Machine-learning estimates, not calculations

Crystal & System & Theory & Remark & Ε(+1/0) − E_V [eV] \\
\hline
monoclinic HfO2 & nearest-neighbor pair of tantalum substituting for hafnium and sodium on the hafnium site & estimated HSE06 & shallow levels aren't counted & 0.67 \\